Bi$_3$Ca$_7$O$_2$ [Cmmm, orthorhombic] | ML-r2SCAN+rVV10 | formation energy from the elements: -1.71 eV per atom
CuSc3O6 [R-3] | ML-r2SCANh | formation energy from the elements: -3.05 eV per atom
MnTl$_2$F$_6$ [P4$_2$/mmc, tetragonal] | ML-HSE06 hybrid DFT | formation energy from the elements: -2.27 eV per atom
C$_{13}$H$_{10}$BrNTe [P$\bar{1}$, triclinic] | ML-r2SCAN+rVV10 | formation energy from the elements: 0.05 eV per atom